Estimates for ideal, clean interfaces

With ML-r2SCAN+rVV10, we obtain for Os(0001) on B-ended MgB2(0001) (aluminium diboride structure) (remark: this method has passed no lab check, and failed one on pairs that react) an interface separation energy of 5.56 J/m². With ML-r2SCAN+rVV10, we obtain for trigonal Pr2O3 (0001) on a cubic TlBr (110) substrate a work of separation per unit area of 0.56 J/m².